Approximate values: calculated results with some random noise added.

Evaluating the segregation energy from the bulk for B-doped a-Ti₀.₆₂(Si,Ge)0.38/Si₀.₅Ge₀.₅ contact sample 1 (dopant on Si site 2, plane 4, coordination: 2 Ge + 2 Si) with approximate r2SCAN (Ansatz, on VASP's structure, k points: 4) gives -0.02 eV.
The short answer is that the approximate HSE06 with spin–orbit coupling segregation energy from the bulk for substitutional In on Si site 2 (1 Ti, 2 Ge and 2 Si neighbors) in plane 1 of the amorphous Ti₀.₃₃(Si,Ge)0.67/Si₀.₅Ge₀.₅ interface (sample 2) is about -0.8 eV.
The approximate HSE06 with spin–orbit coupling data give the segregation energy from the bulk for the sulfur dopant replacing silicon at film site 9, next to 6 Ti and 3 Si atoms, in sample 1 of an amorphous Ti₀.₅₀Si₀.₅₀ contact to silicon as about -2.64 eV.
Going by approximate r2SCAN (VASP, relaxed, force limit: 0.01), the segregation energy from the bulk for Sn substituting for Si in atomic layer 2 of the interface between amorphous Zr₀.₅₀Si₀.₅₀ and Si (site 2, coordinated by 1 Zr and 4 Si, sample 2) should be about -0.4 eV.
For As for Si in plane 2 (site 3, with 4 Si as neighbours) at a contact of amorphous Ti0.33Si0.67 on Si, sample 1, the segregation energy from the bulk expected from approximate r2SCAN (VASP, relaxed) is about -0.74 eV.
The approximate r2SCAN (VASP, relaxed) value of the segregation energy from the bulk for Sb_Si at the a-Ti₀.₅₀Si₀.₅₀/Si contact (plane 4, site 3, 4 Si neighbours, sample 7) is about -0.37 eV.
In the case of Sn substituting for Si in atomic layer 1 of the interface between amorphous Ti₀.₅₀Si₀.₅₀ and Si (site 1, coordinated by 3 Ti and 3 Si, sample 11), the segregation energy from the bulk from approximate r2SCAN (Ansatz, unrelaxed) is about -0.30 eV.
Within approximate HSE06 with spin–orbit coupling, the segregation energy from the bulk for Sb_Ge at the a-Ti₀.₅₀Ge₀.₅₀/Ge contact (plane 3, site 1, 4 Ge neighbours, sample 2) comes to -0.7 eV.
This section concerns S-doped a-Ti₀.₃₃(Si,Ge)0.67/Si₀.₅Ge₀.₅ contact sample 4 (dopant on Si site 2, plane 4, coordination: 3 Ge + 1 Si), whose segregation energy from the bulk in approximate HSE06 with spin–orbit coupling is about -0.4 eV.
Turning to B_Si at the a-Ni₀.₅₀Si₀.₅₀/Si contact (plane 3, site 1, 4 Si neighbours, sample 4), the approximate r2SCAN (VASP, relaxed) segregation energy from the bulk amounts to about -0.1 eV.
Question: For Se_Si at the a-Pt₀.₅₀Si₀.₅₀/Si contact (plane 1, site 1, 4 Si neighbours, sample 1), what is the segregation energy from the bulk in approximate r2SCAN (VASP, relaxed)? Answer: -1.2 eV.
The approximate r2SCAN (VASP, unrelaxed) result for the segregation energy from the bulk of As for Ge in plane 5 (site 3, with 2 Ge and 2 Si as neighbours) at a contact of amorphous Ti0.50(Si,Ge)0.50 on Si0.5Ge0.5, sample 22 is about -0.37 eV.
In the case of substitutional P on Si site 5 (1 Ti and 4 Si neighbours) in plane 1 of the a-Ti₀.₅₀Si₀.₅₀/Si contact (wide sample 6), the segregation energy from the bulk from approximate HSE06 with spin–orbit coupling is -0.4 eV.
Here the segregation energy from the bulk for the antimony impurity in a cavity of the amorphous Ti₀.₅₀Si₀.₅₀ overlayer at its contact with the silicon substrate (site 1, neighbouring 1 Ti and 8 Si, sample 1) is given by approximate HSE06 with spin–orbit coupling as about -0.6 eV.
If you need the segregation energy from the bulk for As substituting for Si in atomic layer 1 of the interface between amorphous Ti₀.₅₀Si₀.₅₀ and Si (site 1, coordinated by 3 Ti and 3 Si, sample 11), approximate r2SCAN (VASP, relaxed) gives -0.78 eV.
Q: What is the approximate r2SCAN (Ansatz, on VASP's structure) segregation energy from the bulk for Se substituting for Si in atomic layer 2 of the interface between amorphous Ti₀.₅₀Si₀.₅₀ and Si (site 3, coordinated by 3 Ti and 3 Si, sample 11)? A: about -1.8 eV.
Note that the approximate HSE06 with spin–orbit coupling segregation energy from the bulk for the B_Si impurity at film site 1 in wide sample 6 of the Si/a-Ti₀.₅₀Si₀.₅₀ interface (local coordination 3 Ti + 3 Si) is about 0.06 eV.
